Estimates from a network trained on simulations for known or invented materials:

Within ML-r²SCAN, Cs4Pa3TaO12 (C2/c) is found to have an electron effective mass m* of 21.6 m0.